Predictions of a model fitted to DFT (not first-principles results).

Task: estimate the ML-r2SCAN+rVV10 result for TeO2–B2O3 glass (93 mol% TeO2, 7 mol% B2O3) (remark: a learned potential made the glass).
Answer: per-atom formation energy -1.22 eV per atom

Q: What does ML-r2SCAN+rVV10 give for Nb14Ge24As14Se48 glass (at.%) (remark: a learned potential made the glass)?
A: The per-atom formation energy is -0.29 eV per atom.

Task: estimate the ML-r²SCAN result for non-crystalline Y51Ta49 (at.%) (remark: a learned potential made the glass).
Answer: per-atom formation energy 0.30 eV per atom

Task: estimate the ML-r2SCAN+rVV10 result for Ga69H31 glass (at.%, ρ = 1.836 g/cm³) (remark: a learned potential made the glass).
Answer: per-atom formation energy 0.07 eV per atom

Task: estimate the ML-r2SCAN+rVV10 result for Ge49Te18S33 glass (at.%) (remark: a learned potential made the glass).
Answer: per-atom formation energy -0.08 eV per atom

Task: estimate the ML-r2SCAN+rVV10 result for SiO2–TiO2–ZrO2 glass (53 mol% SiO2, 32 mol% TiO2, 15 mol% ZrO2) (remark: a learned potential made the glass).
Answer: per-atom formation energy -3.14 eV per atom

Task: estimate the ML-r2SCAN+rVV10 result for amorphous Al63Ti37 oxide (remark: a learned potential made the glass).
Answer: per-atom formation energy -3.26 eV per atom

Task: estimate the ML-r2SCAN+rVV10 result for amorphous Al49Zr39La12 oxide (remark: a learned potential made the glass).
Answer: per-atom formation energy -3.49 eV per atom

Task: estimate the ML-r²SCAN result for amorphous Fe54Ti26Zr12Ga8 (remark: a learned potential made the glass).
Answer: per-atom formation energy -0.01 eV per atom

Q: What does ML-r2SCAN+rVV10 give for amorphous 75.8BaO-24.2La2O3 (mol%) (remark: a learned potential made the glass)?
A: The per-atom formation energy is -3.14 eV per atom.

Q: What does ML-r²SCAN give for amorphous Co66P25B9 (remark: a learned potential made the glass)?
A: The per-atom formation energy is -0.18 eV per atom.

Q: What does ML-r2SCAN+rVV10 give for Ga45N43Te12 glass (at.%, ρ = 2.415 g/cm³) (remark: a learned potential made the glass)?
A: The per-atom formation energy is -0.36 eV per atom.

Task: estimate the ML-r2SCAN+rVV10 result for amorphous Ti0.61Zr0.16Mg0.14Si0.09O1.569N0.194 (remark: a learned potential made the glass).
Answer: per-atom formation energy -3.10 eV per atom

Q: What does ML-r2SCAN+rVV10 give for Ti59H41 glass (at.%, ρ = 1.997 g/cm³) (remark: a learned potential made the glass)?
A: The per-atom formation energy is -0.28 eV per atom.

Q: What does ML-r2SCAN+rVV10 give for amorphous Ba30Sb15In8Zr47 (remark: a learned potential made the glass)?
A: The per-atom formation energy is -0.30 eV per atom.

Task: estimate the ML-r2SCAN+rVV10 result for amorphous Zn80H13C7 at 1.908 g/cm³ (remark: a learned potential made the glass).
Answer: per-atom formation energy 0.19 eV per atom